## tetragonal Al$_{3}$C$_{11}$Mo$_{3}$TaTi$_{4}$ (space group P4mm), neutral V$_{\mathrm{Al}}$ center, under aluminum-rich conditions
ML-r2SCAN meta-GGA results
energy of formation: 1.62 eV

## hexagonal PdSnSr (space group P$\bar{6}$2m), neutral V$_{\mathrm{Pd}}$ center, under palladium-rich conditions
ML-r2SCAN meta-GGA results
energy of formation: 1.42 eV

## Mg15Te4Se11 (space group P21), neutral Se vacancy, Se-rich
ML-r²SCAN+D4 results
energy of formation: 4.41 eV

## Bi2Te2Se (space group R-3m), neutral Bi vacancy, Bi-rich
ML-r2SCAN meta-GGA results
energy of formation: 2.42 eV

## tetragonal Nb$_{4}$RuTa$_{4}$ (space group I4/mmm), neutral V$_{\mathrm{Ru}}$ center, under ruthenium-rich conditions
ML-r2SCAN meta-GGA results
energy of formation: 3.52 eV

## GdTaO4 (space group P42/n), neutral O vacancy, O-rich
ML-r2SCAN meta-GGA results
energy of formation: 6.35 eV

## rhombohedral In$_{2}$SiTe (space group R$\bar{3}$m), neutral V$_{\mathrm{Te}}$ center, under tellurium-rich conditions
ML-r²SCAN+rVV10 results
energy of formation: 1.81 eV

## Ba2MnPuO6 (space group Fm-3m), neutral O vacancy, O-rich
ML-r²SCAN+U results
energy of formation: 3.56 eV

## tetragonal AlAu$_{3}$Ba$_{11}$P (space group I4/mmm), neutral V$_{\mathrm{Au}}$ center, under gold-rich conditions
ML-r2SCAN meta-GGA results
energy of formation: 1.54 eV

## orthorhombic B$_{2}$Se$_{6}$Sr (space group Cmc2$_{1}$), neutral V$_{\mathrm{Sr}}$ center, under strontium-rich conditions
ML-r²SCAN+rVV10 results
energy of formation: 6.46 eV

## rhombohedral N$_{8}$Sc$_{3}$Ta$_{5}$ (space group R$\bar{3}$m), neutral V$_{\mathrm{N}}$ center, under nitrogen-rich conditions
ML-r2SCAN meta-GGA results
energy of formation: 2.15 eV

## rhombohedral BCa$_{2}$GePd$_{6}$ (space group R$\bar{3}$m), neutral V$_{\mathrm{B}}$ center, under boron-rich conditions
ML-r2SCAN meta-GGA results
energy of formation: 0.67 eV